# ML estimates for materials that may not exist

* Li1 N1 O3 (space group R3m): ML-r²SCAN + SOC spin splitting of the valence band 0.02 meV
* Cu3 Ge10 H8 N2 P3 S1 (space group P1̄): ML-r²SCAN + SOC spin splitting of the valence band 0.00 meV